Properties predicted by machine learning for possibly hypothetical materials

According to ML-r2SCAN meta-GGA, orthorhombic Gd6 N5 O5 Te10 Y9 (Pmmm, orthorhombic) has an average electron effective mass of 0.92 m0.
At the ML-r2SCAN+rVV10 level, Sr2HfSe4 (Pbam) shows an average electron effective mass of 0.60 m0.
At the ML-r2SCAN+rVV10 level, orthorhombic Ba2 Be1 Sb2 (Ibam, orthorhombic) shows an average electron effective mass of 0.48 m0.
According to ML-r2SCAN meta-GGA, orthorhombic Li1 Na1 Rb2 S2 (Ibam, orthorhombic) has an average electron effective mass of 0.33 m0.
At the ML-r2SCAN+rVV10 level, monoclinic F7 Ga1 Sn1 (P2<sub>1</sub>/c, monoclinic) shows an average electron effective mass of 0.55 m0.
According to ML-r2SCAN meta-GGA, rhombohedral H4 Np2 S1 (R-3m, rhombohedral) has an average electron effective mass of 1.33 m0.
At the ML-r2SCAN+rVV10 level, tetragonal Br10 N5 O2 Os3 Rb6 Se1 (I4mm, tetragonal) shows an average electron effective mass of 4.2 m0.
According to ML-r2SCAN meta-GGA, cubic O6 Pa1 Ra2 Ti1 (Fm-3m, cubic) has an average electron effective mass of 2.56 m0.